Surrogate-model predictions

cubic LaMg (110)/cubic Ta (110) / ML-estimated r²SCAN+rVV10 / work of separation: 2.61 J/m²
tetragonal Ta₂B (001)/W (100) [Pm3̄n] / ML-estimated r²SCAN+rVV10 / work of separation: 6.24 J/m²
hexagonal YGa₂ (0001)/orthorhombic Y₃Ge₄ (001) / ML-estimated r²SCAN+rVV10 / work of separation: 2.14 J/m²
TiN (001) bonded to TiSi₂ (001) (C54 structure) / ML-estimated r²SCAN+rVV10 (remark: this method has passed no lab check, and failed one on pairs that react) / work of separation: 1.94 J/m²
hexagonal YB₂ (101̄1)/cubic PaN (111) / ML-estimated r²SCAN+rVV10 / work of separation: 2.78 J/m²
monoclinic Ca₃WO₆ (101̄)/cubic CuBr (110) / ML-estimated r²SCAN+rVV10 / work of separation: 0.78 J/m²
hexagonal TaSi₂ (0001)/cubic CuAu₃ (111) / ML-estimated r²SCAN+rVV10 / work of separation: 3.02 J/m²
cubic NdZn (100)/cubic Na (111) / ML-estimated r²SCAN+rVV10 / work of separation: 0.99 J/m²
cubic Ag (111)/cubic CoSi₂ (110) / ML-estimated r²SCAN+rVV10 / work of separation: 2.34 J/m²
P21212 Pd7Se4(110) on Fm-3m Th(111) / ML-estimated r²SCAN+rVV10 / work of separation: 3.44 J/m²
hexagonal Ti₂AlN (0001)/cubic Rh (111) / ML-estimated r²SCAN+rVV10 / work of separation: 6.24 J/m²
hexagonal TaS₂ (0001)/orthorhombic Au₂O₃ (100) / ML-estimated r²SCAN+rVV10 (remark: this method failed a lab check: work of separation) / work of separation: 0.44 J/m²
tetragonal BaNb₇O₉ (001)/cubic CdO (100) / ML-estimated r²SCAN+rVV10 (remark: this method failed a lab check: work of separation) / work of separation: 1.46 J/m²
W (110) [Im3̄m]/hexagonal Ti (0001) / ML-estimated r²SCAN+rVV10 / work of separation: 5.82 J/m²
cubic NbC (100)/orthorhombic GeAsSe (001) / ML-estimated r²SCAN+rVV10 (remark: this method failed a lab check: work of separation) / work of separation: 0.57 J/m²
monoclinic Al₂O₃ (100)/orthorhombic BeAl₂O₄ (100) / ML-estimated r²SCAN+rVV10 / work of separation: 1.64 J/m²
P63/mmc Hf2S(0001) on Fm-3m Au(100) / ML-estimated r²SCAN+rVV10 / work of separation: 4.43 J/m²
hexagonal MgB₂ (0001)/cubic IrP₃ (110) / ML-estimated r²SCAN+rVV10 (remark: this method failed a lab check: work of separation) / work of separation: 2.71 J/m²
cubic Th (110)/cubic TiTc (110) / ML-estimated r²SCAN+rVV10 / work of separation: 3.3 J/m²
cubic CoSi (100)/tetragonal KAlF₄ (001) / ML-estimated r²SCAN+rVV10 (remark: this method failed a lab check: work of separation) / work of separation: 0.19 J/m²
Cr (110) bonded to LaAlO₃ (101̄4) (rhombohedral perovskite structure) / ML-estimated r²SCAN+rVV10 (remark: this method failed a lab check: a work of adhesion's change between two substrates) / work of separation: 1.93 J/m²
CoAl(110) on HfO2(110) (polar orthorhombic hafnia structure) / ML-estimated r²SCAN+rVV10 (remark: this method failed a lab check: a work of adhesion's change between two substrates) / work of separation: 1.84 J/m²
I4/mcm CoSn2(110) on P6322 BaAl2O4(0001) / ML-estimated r²SCAN+rVV10 (remark: this method failed a lab check: work of separation) / work of separation: 1.23 J/m²
tetragonal CuAl₂ (110)/trigonal Li₂CeP₂ (0001) / ML-estimated r²SCAN+rVV10 (remark: this method failed a lab check: work of separation) / work of separation: 1.06 J/m²